Machine-learning estimates, not calculations

According to ML-predicted HSE06 hybrid DFT, the F–Mn complex (F_i–Mn_i) in monoclinic hafnium dioxide has a binding energy of the complex for EF = Ev + Eg/2 (positive = bound) of 0.79 eV.
According to surrogate HSE06 hybrid DFT, the P–vacancy complex (P_N–Vac_Al) in wurtzite aluminium nitride [P63mc, no. 186] has a binding energy of the complex for P_N^+2 + Vac_Al^+1 → (P_N–Vac_Al)^+3 (positive = bound) of 6.14 eV.
At the ML-HSE06 hybrid DFT level, the P–Zn complex (P_Ga–Zn_Ga) in zinc-blende gallium(III) arsenide (remark: shallow levels aren't counted) shows a (0/+1) donor level above the valence band of 1.12 eV.
According to ML-predicted HSE06 hybrid DFT, the Cu–vacancy complex (Cu_Hf–Vac_Zr) in ordered Hf0.5Zr0.5O2 [Pc, no. 7] (ordered alloy phase) (remark: shallow levels aren't counted) has a (−6/−5) transition level above the valence band of 2.53 eV.
According to estimated r2SCAN meta-GGA, migration of the Mn interstitial in 4H-carborundum [P63mc, no. 186] (+2 charge state) has a migration barrier of 2.78 eV.
At the ML-predicted HSE06 hybrid DFT level, the N–W complex (N_O–W_Zr) in monoclinic zirconium oxide [P21/c, no. 14] shows a binding energy of the complex for neutral pair from neutral constituents (positive = bound) of 2.73 eV.
At the estimated HSE06 hybrid DFT level, the P–Zn complex (P_Al–Zn_Al) in alpha-aluminium oxide [R-3c, no. 167] (remark: shallow levels aren't counted) shows a (+1/+2) double donor level above the valence band of 0.19 eV.
According to surrogate HSE06 hybrid DFT, the Mg–Si complex (Mg_Ge–Si_Ge) in α-quartz germanium oxide [P3121, no. 152] (remark: shallow levels aren't counted) has a (0/+1) donor level above the valence band of 0.85 eV.
According to estimated HSE06 hybrid DFT, the Fe–Se complex (Fe_Ga–Se_O) in β-gallia has a binding energy of the complex for Fe_Ga^0 + Se_O^+2 → (Fe_Ga–Se_O)^+2 (positive = bound) of 0.19 eV.